These calculated values have been blurred a little, so none is exact

monoclinic HfO2, C on the O site paired with a Cu_i interstitial by approximate HSE06 (remark: C_O–Cu_i(+7) may not be converged; C_O–Cu_i(+5) may not be converged; a level of C_O–Cu_i may be missing) => +7/+5 charge-state transition energy above the VBM 1.96 eV